These calculated values have been blurred a little, so none is exact

| crystal | space group | system | theory | remark | binding energy (positive if they attract) (N_O(+4) + Zr_Ga(+1) → N_O–Zr_Ga(+5)) [eV] |
|---|---|---|---|---|---|
| β-Ga2O3 | C2/m | N replacing an O atom next to Zr replacing a Ga atom | approximate HSE06 | N_O–Zr_Ga(+5) may not be converged; the host may rearrange around N_O–Zr_Ga(+5) | -2.65 |